Within ML-DFT-r2SCAN, the (100) Be$_4$BO$_4$N surface (Cmc2$_1$, no. 36) is found to have a surface energy of 1.42 J/m^2.

Within ML-DFT-r2SCAN, In$_4$SnBi$_2$O$_{11}$ (R$\bar{3}$c, no. 167) is found to have a static relative permittivity of 28.2.

Within ML-DFT-r2SCAN, Ca2GaAu (Amm2) is found to have a plasma energy ħω_p of 4.24 eV.

Within ML-DFT-r2SCAN, Hf–Zr–Ti–O–N glass (20.7 at.% Hf, 10.2 at.% Zr, 6.8 at.% Ti, 36.1 at.% O and 26.2 at.% N) (remark: a learned potential made the glass) is found to have a total dielectric constant (electronic + ionic) of 27.0.

A neutral vacant chlorine site in NaZr$_6$BCl$_{12}$ (R$\bar{3}$, no. 148) (under chlorine-rich conditions) was studied in ML-r²SCAN+rVV10, where its ΔE$_f$ equals 4.52 eV.

The (112) surface of Ag4GaS4 (I-42m) was studied in ML-DFT-r2SCAN, where its surface energy equals 0.33 J/m^2.

A gallium dopant on a tantalum site in magnesium ditantalate (Pbcn, no. 60) was studied in ML-r²SCAN with HSE06 band edges (remark: further charges may be stable), where its ε(0/−) − E$_v$ equals 1.33 eV.

Within ML-r²SCAN with hybrid band edges, amorphous Hf2Nd2O7 on Si (remark: a learned potential made the glass; this method failed a lab check; 4f levels left out) is found to have a band offset CBM(Hf$_2$Nd$_2$O$_7$) − CBM(Si) of 1.73 eV.

Ba$_3$Zr$_2$TiO$_9$ (P$\bar{3}$m1, no. 164) was studied in ML-DFT-r2SCAN (remark: without LO-TO splitting), where its highest Γ-point phonon frequency equals 784 cm^-1.

Within ML-DFT-r2SCAN, a (001) slab of titanium niobium indium germanide Ti₃NbInGe₇ (Imm2, No. 44) is found to have an adsorption energy of H$_2$O calculated with the r²SCAN functional of -0.39 eV.

FeNb4Se4 (Pbam) was studied in ML-r²SCAN+rVV10, where its predicted VBM–CBM gap equals 0.00 eV.

Within ML-r²SCAN+rVV10, Zr–B–O–N glass (29.5 at.% Zr, 7.4 at.% B, 49.2 at.% O and 13.9 at.% N) (remark: a learned potential made the glass) is found to have a formation energy relative to the pure elements of -2.99 eV atom⁻¹.

Within ML-DFT-HSE06, a zirconium dopant on a holmium site in CsK$_2$Ho(PO$_4$)$_2$ (P$\bar{3}$m1, no. 164) (remark: further charges may be stable; 4f levels left out) is found to have an ε(+/0) − E$_v$ of 5.08 eV.

The (110) surface of CuZnTe2 (I41/amd) was studied in ML-r²SCAN+rVV10, where its work function Φ equals 5.17 eV.

Cu₂ZnGeS₄(001) (I-42m) contacted by SrPd₂(100) (Fd-3m) was studied in ML-r²SCAN+rVV10 with HSE06 band edges (remark: this method failed a lab check), where its electron Schottky barrier equals 0.64 eV.

SnO monolayer in contact with Cu (111) was studied in ML-r²SCAN+rVV10, where its work of adhesion W$_{adh}$ for rigid separation equals 1.25 J/m^2.

Within ML-DFT-r2SCAN, CsRb$_2$CaF$_5$ (P$\bar{1}$, no. 2) is found to have an effective mass of electrons of 0.52 m0.

the (001) ordered TlBiSe$_{0.75}$S$_{2.25}$ surface (I222, no. 23) was studied in ML-DFT-r2SCAN, where its valence band maximum below the vacuum level equals 5.16 eV.

Within ML-r²SCAN+rVV10 with HSE06 band edges, a film of Co (0001) on CaO (001) is found to have an electron Schottky barrier of 2.63 eV.

Within ML-DFT-r2SCAN, Ca$_8$Ta$_7$SbO$_{28}$ (P$\bar{1}$, no. 2) is found to have a predicted VBM–CBM gap of 3.96 eV.

Within ML-DFT-r2SCAN, GaCuSbS$_4$ (R3m, no. 160) is found to have a bulk modulus of 46.4 GPa.

ordered Na$_{0.5}$Li$_{0.5}$MgPaS$_4$ (Imma, no. 74) was studied in ML-DFT-r2SCAN, where its clamped-ion dielectric permittivity ε(∞) equals 5.31.

GaPTeS glass (atomic ratio Ga:P:Te:S = 20:4:59:17) was studied in ML-r²SCAN with HSE06's shift (remark: a learned potential made the glass; this method failed a lab check), where its predicted optical band gap (Tauc) equals 0.67 eV.

The (211) surface of SrHgS2 (Pnnm) (from the bulk band edges) was studied in ML-DFT-r2SCAN, where its valence band maximum below the vacuum level equals 5.49 eV.

DyCuO2 (P63/mmc) was studied in ML-r²SCAN+U (remark: 4f levels left out), where its predicted VBM–CBM gap equals 3.17 eV.

the (10$\bar{1}$) Ca$_2$NiCoZn surface (P2$_1$/m, no. 11) was studied in ML-DFT-r2SCAN, where its work function Φ equals 2.70 eV.

Within an ML model of a dielectric-dependent hybrid + spin-orbit coupling, KNbO3/LaAl0.5Sc0.5O3 on BaSn0.5Ge0.5O3(001) (remark: this method failed a lab check) is found to have a band offset VBM(KNbO$_3$) − VBM(LaAl$_{0.5}$Sc$_{0.5}$O$_3$) of 0.16 eV.

Within ML-r²SCAN+rVV10 with HSE06 band edges, TeO$_3$ (0001) on As$_2$Te$_3$ (001) is found to have a band offset VBM(TeO$_3$) − VBM(As$_2$Te$_3$) of -2.91 eV.

Within ML-DFT-r2SCAN, Hf$_{39}$In$_{12}$Pt$_2$ (I4$_1$/amd, no. 141) is found to have a resistivity ρ at 300 K of 148 μΩ cm.

Within ML-DD-RSH-CAM, Y$_3$AsS$_6$ (Cmc2$_1$, no. 36) is found to have a predicted VBM–CBM gap of 2.61 eV.

Within ML-r²SCANh, sodium metaniobate (R$\bar{3}$, no. 148) is found to have a clamped-ion dielectric permittivity ε(∞) of 3.56.

Within ML-r²SCAN+rVV10, AgMg$_2$GaTe$_4$ (I$\bar{4}$2m, no. 121) is found to have a hole effective mass of 0.80 m0.